# Machine-learning estimates for real and hypothetical materials

UTaC2 (space group R-3m), (0001) surface / ML-r2SCAN / work function: 3.0 eV